Surrogate-model predictions

| Formula | Method | Interfacial work of separation [J/m²] |
|---|---|---|
| Pm-3m YZn(100) on Pnma PdGe(101) | ML-r²SCAN+rVV10 | 3.1 |
| I-42m Cu2WS4(001) on Fm-3m Rb2Se(110) | ML-r²SCAN+rVV10 | 0.3 |